Task: estimate the ML-r2SCAN+U result for BaVP2O8 (C2/m).
Answer: volume dependence of the magnetic moment, ∂ln m/∂ln V 0.23

Task: estimate the ML-r2SCAN meta-GGA result for ScRu6Ga intermetallic (P4/mmm).
Answer: volume dependence of the magnetic moment, ∂ln m/∂ln V 4.02

Q: What does ML-r2SCAN meta-GGA give for Au4Pd5Ni4ZnSc (I4/mmm)?
A: The volume dependence of the magnetic moment, ∂ln m/∂ln V is 1.69.

Task: estimate the ML-r2SCAN+U result for Na8Gd3Ti3O20 (Immm).
Answer: volume dependence of the magnetic moment, ∂ln m/∂ln V 0.16

Q: What does ML-r2SCAN+U give for iron platinum fluoride (FePtF4) (Pmn21)?
A: The volume dependence of the magnetic moment, ∂ln m/∂ln V is 0.04.

Q: What does ML-r2SCAN meta-GGA give for nickel indium cobalt telluride (NiInCo4Te8) (F-43m)?
A: The volume dependence of the magnetic moment, ∂ln m/∂ln V is 3.41.

Q: What does ML-r2SCAN meta-GGA give for RhCo10Ta7ZrHf (P3m1)?
A: The volume dependence of the magnetic moment, ∂ln m/∂ln V is 1.65.

Task: estimate the ML-r2SCAN meta-GGA result for AgCr5Ge2 (P-4m2).
Answer: volume dependence of the magnetic moment, ∂ln m/∂ln V 1.43

Task: estimate the ML-r2SCAN+U result for Fe5K5Si7O24 (P1).
Answer: volume dependence of the magnetic moment, ∂ln m/∂ln V -0.01

Q: What does ML-r2SCAN meta-GGA give for Co5AlMg5Ca5GeN5 (P-1)?
A: The volume dependence of the magnetic moment, ∂ln m/∂ln V is 0.97.

Q: What does ML-r2SCAN meta-GGA give for NiGa3In3ThN2 (P63/mmc)?
A: The volume dependence of the magnetic moment, ∂ln m/∂ln V is 2.87.

Task: estimate the ML-r2SCAN meta-GGA result for scandium cobalt tin germanide (ScCo4Sn4Ge2) (I-42m).
Answer: volume dependence of the magnetic moment, ∂ln m/∂ln V 4.70